Predictions of a model fitted to DFT for materials that may not exist.

ML-r2SCAN+rVV10 predicts that BaTeS3 (P21/m) has an estimated energy gap of 1.3 eV.